# Machine-learning estimates for real and hypothetical materials (not calculations)

formula  space group  functional  estimated band gap E_g [eV]
Sr2Y2AgRh3O13  P2_1/c  ML-HSE  0.50
Sc14O20(SO4)  P1  ML-HSE  5.60
Ga4FeSb2Te  I-42m  ML-GW (G0W0@r2SCAN)  0.61
Na2CS3  C2/c  ML-HSE  2.59
BaSrMnH6O6  P21/c  ML-HSE  4.28
RbIn4As3Te2  P-1  ML-G0W0 with spin-orbit coupling  0.91
Cd2Si2NiTePb3O14  Pmm2  ML-HSE  3.11
Na2UO2F4  C2/m  ML-HSE  4.95
LaTa3O9  P2_1/m  ML-GW (G0W0@r2SCAN)  5.04
Rb2NpF8  I4/mmm  ML-HSE  3.01
C6H6BrNO  P2_1/c  ML-HSE  3.99
LiYGaPN4  I-4  ML-HSE  4.61
Na2MgGeSe4  I-42m  ML-GW (G0W0@r2SCAN)  3.19
KSc3As2Se2  R3  ML-evGW0  1.37
Rb8Hg3Pt3I2O18  R-3m  ML-HSE  2.66
Sc5Co2  C2/c  ML-HSE  0.00
Sr2Pd4OSn3  Cm  ML-HSE  0.00
SrF3  P4/nmm  ML-GW (G0W0@r2SCAN)  5.47
MgSnSO6  P-31c  ML-HSE  4.54
Sr3Al2Ge4O14  P321  ML-G0W0 with spin-orbit coupling  6.39
Ga24ZrGe5O48  P2/m  an ML model of an optimally tuned hybrid with spin-orbit coupling  5.15
Sr3Ga2N4  C222  ML-HSE  2.65
Sr4SeS3  C2/m  ML-DD-RSH-CAM with spin-orbit coupling  4.09
Ca3Sc2Bi4  Immm  ML-HSE  0.00
Sn8Bi2Sb6Te5S15  P-3m1  ML-HSE06+D3  0.39
PdP3O9  C222_1  ML-HSE  2.04
Mg24Zn8Te31Se  R3m  ML-HSEsol  2.63
YMg2Sn2  P4/mmm  ML-HSE  0.00
Ag3NbSe4  Pm  ML-DD-r2SCANH with spin-orbit coupling  1.28
Y3Te2  R-3m  ML-HSE  0.00
Y2IrAuIn4  Amm2  ML-HSE  0.00
Pb2TiSnO6  Ibam  ML-HSE06+D3  3.29